Approximate values: calculated results with some random noise added.

The approximate PBE0 functional places the metastable double acceptor level (-2/-1) above E_v for the nitrogen–lanthanum complex (NO–LaHf) in ferroelectric orthorhombic HfO2 at 2.57 eV.
Property: metastable double acceptor level (-2/-1) above E_v; system: the magnesium–gallium complex (MgHf–GaHf) in ordered Hf0.5Zr0.5O2 (Pc, monoclinic, an ordered alloy) (remark: the host may rearrange around Ga_Hf–Mg_Hf(-1)); approximate r2SCAN value: 0.5 eV.
Within the approximate PBE0 approximation, the metastable double donor level (+1/+2) above E_v for the sulfur–germanium complex (SN–GeAl) in 2H-AlN takes the value about 4.56 eV.
This section concerns the hafnium–carbon complex (HfZr–CO) in monoclinic ZrO2, whose metastable double acceptor level (-2/-1) above E_v in approximate r2SCAN is 1.83 eV.
Question: For the lithium–calcium complex (LiAl–CaAl) in wurtzite AlN, what is the metastable double acceptor level (-2/-1) above E_v in approximate HSE06? Answer: 1.24 eV.
The predicted metastable triple acceptor level (-3/-2) above E_v for the fluorine–carbon complex (FO–CO) in α-Al2O3, using approximate HSE06, is 6.95 eV.
Note on the hafnium–germanium complex (HfAl–GeAl) in 2H-AlN: metastable double donor level (+1/+2) above E_v with approximate r2SCAN is about 3.7 eV.
In the approximate r2SCAN description of the copper–nitrogen complex (Cu_i–N_O) in alpha-quartz SiO2 (P3221, trigonal), the metastable acceptor level (-1/0) above E_v is about 6.71 eV.
Our approximate r2SCAN estimate of the metastable acceptor level (-1/0) above E_v for N on O's site next to Si on Sc's site in cubic Sc2O3 (Ia-3) is 4.60 eV.
With exchange and correlation described by approximate HSE06, the metastable double acceptor level (-2/-1) above E_v for the scandium–magnesium complex (ScHf–MgHf) in ordered Hf0.5Zr0.5O2 (Pc, monoclinic, an ordered alloy) is 1.4 eV.
The approximate r2SCAN functional places the metastable transition level (+7/+8) above E_v for S on O's site next to S on O's site in monoclinic HfO2 (P21/c) (remark: the host may rearrange around S_O–S_O(+8); S_O–S_O(+8) may not be converged; a level of S_O–S_O may be missing) at 0.00 eV.
The value we adopt for the approximate PBE0 metastable double acceptor level (-2/-1) above E_v of P on Si's site in beta-Si3N4 (P63/m) is about 5.8 eV.
The approximate r2SCAN prediction for the metastable acceptor level (-1/0) above E_v of the hydrogen–zinc complex (H_i–Zn_Al) in 2H-AlN is 4.67 eV.
The approximate PBE0 metastable double donor level (+1/+2) above E_v for the oxygen–silicon complex (O_i–Si_Hf) in ordered Hf0.5Zr0.5O2 (Pc, monoclinic, an ordered alloy) is 1.03 eV.
Note that the approximate r2SCAN metastable double donor level (+1/+2) above E_v for the nitrogen–aluminum complex (NO–AlSn) in rutile SnO2 is 0.80 eV.
Turning to N on O's site next to interstitial H in beta-Ga2O3 (C2/m), the approximate HSE06 metastable double donor level (+1/+2) above E_v amounts to about 1.32 eV.
For reference, the approximate r2SCAN metastable double acceptor level (-2/-1) above E_v for the hydrogen–hydrogen complex (H_i–H_i) in cubic Y2O3 (Ia-3, cubic) is about 1.5 eV.
